According to ML-r2SCAN meta-GGA, Pt2ZnSb4 (space group #166) has an imaginary part of the interband dielectric function at 1.5 eV of 25.5.